Surrogate-model predictions

compound	space group	system	method	result
β-Si3N4	P63/m	Sc on Si's site next to Sr on Si's site	surrogate HSE06	association energy for Sc_Si(0) + Sr_Si(+1) → Sc_Si–Sr_Si(+1) 0.97 eV
β-Ga2O3	C2/m	first-neighbour pair formed by Zn at a site normally held by Ga and an interstitial K atom	ML-estimated HSE06	energy lowering upon pairing, Zn_Ga(0) + K_i(+1) → Zn_Ga–K_i(+1) 0.33 eV
sapphire (Al2O3)	-	As_Al-H_i complex	ML-estimated HSE06	association energy for As_Al(0) + H_i(+1) → As_Al–H_i(+1) 0.75 eV
zinc-blende InP	F-43m	Se on the P sublattice as a nearest neighbour of substitutional F on the P site	estimated HSE06	binding energy (positive if they attract) (between neutral defects) 0.48 eV
bulk 2H-WSe2	-	interstitial Cu next to interstitial Na	estimated HSE06	E_B (neutral) 0.14 eV
hexagonal La2O3	-	C on O's site next to interstitial Be	ML-predicted HSE06	pair binding energy at total charge +1 1.12 eV
zircon, ZrSiO4	-	Na substituting for Zr beside Al replacing a Si atom	surrogate HSE06	binding energy with pair and constituents neutral 0.7 eV
monoclinic HfO2	-	substitutional Ca on the Hf sublattice next to substitutional Li on the Hf sublattice	ML-predicted HSE06	charge-conserving binding energy for Ca_Hf(-2) + Li_Hf(-3) → Ca_Hf–Li_Hf(-5) -1.05 eV
zinc-blende CdTe	-	Cu_Cd-Ti_Cd complex	ML-estimated HSE06	energy released by the reaction Cu_Cd(-1) + Ti_Cd(+1) → Cu_Cd–Ti_Cd(0) 0.3 eV
wurtzite GaN	-	In substituting for Ga next to a W atom occupying a Ga site	estimated HSE06	neutral-state association energy 0.05 eV
HfZrO4	Pc	P on Zr's site next to Zn on Zr's site, an ordered alloy	ML-predicted HSE06	binding energy, neutral complex from neutral partners 4.41 eV
bulk hexagonal BN	-	magnesium in place of one boron atom next to a vacancy on the boron site	estimated HSE06	binding energy (positive if they attract) (Fermi level at the valence band's top) 4 eV